Estimated by a model fitted to DFT

Q: What does ML-r2SCAN+rVV10 give for the LiPd(0001)/Si₂CN₄(100) interface (remark: this method failed a lab check: work of separation)?
A: The work of interfacial separation is 1.9 J/m^2.

Task: estimate the ML-r2SCAN+rVV10 result for the potassium sulfide (111)/AlGaN₂(010) [wurtzite (10-10)] interface.
Answer: work of interfacial separation 0.7 J/m^2